CdSb₂H₄F₁₆ (P-1, triclinic) was studied in ML-hybrid DFT (HSE06), where its predicted bandgap equals 7.10 eV. NaBiSSe (Pm, monoclinic) was studied in ML-hybrid DFT (HSE06), where its predicted bandgap equals 1.66 eV. CuNiS₂ (I-42d, tetragonal) was studied in ML-hybrid DFT (HSE06), where its predicted bandgap equals 0.00 eV. Within an ML model of an optimally tuned hybrid with spin-orbit coupling, YGdO₃ (Cmcm, orthorhombic) is found to have a predicted bandgap of 5.54 eV.